- non-crystalline silicon scandium oxynitride (Si<sub>0.85</sub>Sc<sub>0.15</sub>O<sub>1.261</sub>N<sub>0.443</sub>): ML-r2SCAN meta-GGA (remark: a learned potential made the glass) energy of formation per atom -2.5 eV per atom